Compound; Symmetry; System; Method; Work function [eV]
Pd4AuSn; C2/m; (001)-oriented surface; ML-DFT (r2SCAN); 4.84
Rh3Au2; P-4m2; (001) surface; ML-DFT (r2SCAN); 5.07